Estimates, from a fitted model

For each compound: ML-estimated formation enthalpy [eV/atom]; ML-estimated volume per atom [Å³]; ML-estimated Debye temperature Θ_D [K]; ML-estimated Young's modulus E [GPa]; ML-estimated bulk modulus [GPa]
Sm2Mn2Cr4S13 = -1.3 18.4 336 100 72
H0.09Li2.91N = -0.44 10.9 670 80 46.5
BiS0.22ISe0.78 = -0.36 32 129 29 23.3
PbI8 = -0.21 45 90.9 13 9.2
Cu2Ni3Cl10 = -0.9 21 200 31 21.6
NaSn2Pb2F9 = -2.4 16.5 204 39 31.4
NaIr = 0.09 18.2 236 100 94
YN6 = -0.04 13.9 367 61 50
Fe3Sb = -0.03 14.1 296 130 105
NaTbO2 = -3.1 14.0 430 140 95
Ba3O9Y4 = -3.6 16.9 392 140 109
NaHo2Ni2 = -0.26 22 210 57 54
Cd2Zn6 = -0.02 16.9 280 90 58
Al3B = -0.07 13.6 546 130 102
Pt0.02Rh0.98SO4F (P-1, no. 2) = -1.4 12.0 368 90 55
AgBrO2F2 (Cmcm) = -0.56 15.7 166 21 25.1
Tm3Sc3Fe3Si13 = -0.63 16.0 478 190 120
Cd2N6 = 0.53 14.7 237 42 38.6
CoAsY = -1.0 17.7 342 160 111
Mg(GaH4)2 = 0.00 13.7 273 19 11.8
La3SeFeS7 (P63, no. 173) = -1.8 23 270 69 61
gold(III) iodide = -0.06 38 104 18 13.0
EuBi2 = -0.75 32 140 49 42.9
Ge3Au = 0.04 19.6 220 76 88